Estimates for ideal, clean interfaces

We ran estimated r²SCAN+rVV10 on P63/mmc Tl(0001) on Fm-3m SrSe(100) (remark: this method failed a lab check: work of separation) and found that its work of separation per unit area is 0.49 J m-2. We ran estimated r²SCAN+rVV10 on Pm-3m TiIr3(111) on P63/mmc Lu(0001) and found that its work of separation per unit area is 4.57 J m-2. When Fd-3m LuIr2(111) on P63/mmc Pt2B(0001) is calculated with estimated r²SCAN+rVV10, the work of separation per unit area is 4.25 J m-2. When I41/amd YSi2(103) on a P-3m1 MgO2H2(0001) substrate is calculated with estimated r²SCAN+rVV10 (remark: this method failed a lab check: work of separation), the work of separation per unit area is 0.34 J m-2. When Pm-3m HfIr3(100) on a P4/mmm NbRu(110) substrate is calculated with estimated r²SCAN+rVV10, the work of separation per unit area is 6.73 J m-2. We ran estimated r²SCAN+rVV10 on Fm-3m Cs2SnCl6(111) on a Fm-3m PbSe(111) substrate and found that its work of separation per unit area is 0.2 J m-2. We ran estimated r²SCAN+rVV10 on Pnma PtGe(001) on a Pa-3 MgTe2(100) substrate (remark: this method failed a lab check: work of separation) and found that its work of separation per unit area is 0.83 J m-2. We ran estimated r²SCAN+rVV10 on P63/mcm Zr5Al3C(0001) on a Fm-3m SrF2(111) substrate (remark: this method failed a lab check: work of separation) and found that its work of separation per unit area is 0.84 J m-2. When F-43m CuI(100) on an I-42d CuAlTe2(001) substrate is calculated with estimated r²SCAN+rVV10, the work of separation per unit area is 1.18 J m-2. When P3121 IrGe4(10-10) on an I4/mcm CoSn2(101) substrate is calculated with estimated r²SCAN+rVV10, the work of separation per unit area is 1.67 J m-2. We ran estimated r²SCAN+rVV10 on I4/mmm Y2BiO2(001) on Cmcm ScGe2(010) and found that its work of separation per unit area is 3.06 J m-2. When P21/c XeF4(10-2) on a F-43m CdS(110) substrate is calculated with estimated r²SCAN+rVV10, the work of separation per unit area is 0.57 J m-2. We ran estimated r²SCAN+rVV10 on P63/mmc PdTe(10-10) on a P63/mmc Os(0001) substrate and found that its work of separation per unit area is 2.6 J m-2. We ran estimated r²SCAN+rVV10 on P-31c Ti6O(0001) on a P-3m1 ZrS2(0001) substrate (remark: this method failed a lab check: work of separation) and found that its work of separation per unit area is 2.78 J m-2. When C2/c Ta2O5(100) on R-3m Ba3P2O8(0001) is calculated with estimated r²SCAN+rVV10, the work of separation per unit area is 0.62 J m-2. We ran estimated r²SCAN+rVV10 on Pa-3 CuS2(100) on an Ibam SiS2(010) substrate (remark: this method failed a lab check: work of separation) and found that its work of separation per unit area is 0.33 J m-2. We ran estimated r²SCAN+rVV10 on I4/mcm Ir3Si(101) on Cmcm Hf3AlN(010) and found that its work of separation per unit area is 5.73 J m-2. When Pt(001) on top of N-terminated ε-TaN-type TaN(11−21) is calculated with estimated r²SCAN+rVV10 (remark: this method has passed no lab check, and failed one on pairs that react), the interface separation energy is 3.55 J m-2. When F-43m CdSe(100) on F-43m ZnTe(100) is calculated with estimated r²SCAN+rVV10, the work of separation per unit area is 1.41 J m-2. We ran estimated r²SCAN+rVV10 on P213 CoSi(110) on R-3m Bi(01-12) and found that its work of separation per unit area is 1.23 J m-2. We ran estimated r²SCAN+rVV10 on Pmc21 ScAlN2(010) [wurtzite (10-10)] on a P213 OsSi(100) substrate and found that its work of separation per unit area is 2.59 J m-2. When I41md TaP(001) on a P21/c HfO2(11-1) substrate is calculated with estimated r²SCAN+rVV10 (remark: this method failed a lab check: work of separation), the work of separation per unit area is 2.56 J m-2. When P4/mcc TaTe4(110) on P4/mbm Hf3Si2(100) is calculated with estimated r²SCAN+rVV10, the work of separation per unit area is 2.11 J m-2. We ran estimated r²SCAN+rVV10 on Pm-3m ZrRh3(100) on a P-3m1 Ba3MgNb2O9(01-11) substrate (remark: this method failed a lab check: work of separation) and found that its work of separation per unit area is 2.65 J m-2. When I4/mcm Ir3Si(001) on an Im-3m Li(100) substrate is calculated with estimated r²SCAN+rVV10, the work of separation per unit area is 3.44 J m-2. We ran estimated r²SCAN+rVV10 on Pm-3m FeRh(110) on a P63/mmc Co(10-10) substrate and found that its work of separation per unit area is 4.85 J m-2. We ran estimated r²SCAN+rVV10 on I4/mcm Zr2Ni(110) on a Cmcm TaB(001) substrate and found that its work of separation per unit area is 4.7 J m-2. We ran estimated r²SCAN+rVV10 on Fd-3m Bi2Ru2O7(110) on a Pnma GeS(001) substrate (remark: this method failed a lab check: work of separation) and found that its work of separation per unit area is 1.42 J m-2. We ran estimated r²SCAN+rVV10 on Fd-3m YNi2(111) on R-3m Ba3Nb2O8(0001) (remark: this method failed a lab check: work of separation) and found that its work of separation per unit area is 1.46 J m-2. When I4/mmm Sr4As2O(001) on a Pnma Ba3GeO(010) substrate is calculated with estimated r²SCAN+rVV10, the work of separation per unit area is 0.65 J m-2. We ran estimated r²SCAN+rVV10 on P4/nmm PaAs2(001) on Cmcm BaZnOS(010) (remark: this method failed a lab check: work of separation) and found that its work of separation per unit area is 0.78 J m-2. When Pm-3m HfRu(110) on a P-3m1 Ag2F(01-11) substrate is calculated with estimated r²SCAN+rVV10, the work of separation per unit area is 2.74 J m-2.